Surrogate-model predictions for real and hypothetical materials:

With ML-r2SCAN, we obtain for Ti6O9(AlO3)N (P-6) an electronic part of the relative permittivity at the r²SCAN level of 6.0.